# Predictions of a model fitted to DFT for materials that may not exist

amorphous Ge$_{24}$Sb$_8$Te$_{68}$; an ML model of a learned potential; mass density (ρ) 5.51 g cm⁻³
amorphous (Y$_2$O$_3$)$_{0.205}$(TiO$_2$)$_{0.41}$(SiO$_2$)$_{0.386}$; an ML model of a learned potential; mass density (ρ) 4.00 g cm⁻³
amorphous Si60La26Al14 oxide; an ML model of a learned potential; mass density (ρ) 3.45 g cm⁻³
amorphous Si$_{0.91}$Sr$_{0.09}$O$_{1.057}$N$_{0.569}$; an ML model of a learned potential; mass density (ρ) 2.77 g cm⁻³
amorphous Si$_{23}$As$_{22}$S$_{55}$; an ML model of a learned potential; mass density (ρ) 2.20 g cm⁻³
amorphous (La$_2$O$_3$)$_{0.64}$(Y$_2$O$_3$)$_{0.22}$(Ta$_2$O$_5$)$_{0.14}$; an ML model of a learned potential; mass density (ρ) 6.02 g cm⁻³
amorphous Si$_{49}$Sb$_7$Se$_{44}$; an ML model of a learned potential; mass density (ρ) 3.48 g cm⁻³
amorphous Si$_{0.65}$Al$_{0.35}$O$_{1.64}$N$_{0.123}$; an ML model of a learned potential; mass density (ρ) 2.44 g cm⁻³
amorphous Si$_4$Sb$_7$S$_{89}$; an ML model of a learned potential; mass density (ρ) 2.26 g cm⁻³
amorphous Ge$_8$Si$_4$Sb$_{26}$Te$_{62}$; an ML model of a learned potential; mass density (ρ) 5.68 g cm⁻³
amorphous Si$_{0.88}$Ta$_{0.12}$O$_{1.277}$N$_{0.522}$; an ML model of a learned potential; mass density (ρ) 3.23 g cm⁻³
amorphous (Al$_2$O$_3$)$_{0.496}$(Y$_2$O$_3$)$_{0.185}$(SiO$_2$)$_{0.319}$; an ML model of a learned potential; mass density (ρ) 3.36 g cm⁻³
amorphous Ga$_5$Si$_{11}$Te$_{67}$Se$_{17}$; an ML model of a learned potential; mass density (ρ) 4.98 g cm⁻³
amorphous Si58Al22Pr20 oxynitride with 24% N; an ML model of a learned potential; mass density (ρ) 3.55 g cm⁻³
amorphous Si$_{0.81}$Ta$_{0.19}$O$_{1.524}$N$_{0.381}$; an ML model of a learned potential; mass density (ρ) 3.43 g cm⁻³
amorphous (SrO)$_{0.671}$(Al$_2$O$_3$)$_{0.22}$(TiO$_2$)$_{0.11}$; an ML model of a learned potential; mass density (ρ) 3.88 g cm⁻³